Estimates for ideal, clean interfaces

* CaSe(100) (Fm-3m) on top of SnO(001) (P4/nmm): surrogate r2SCAN+rVV10 work of separation 0.29 J/m²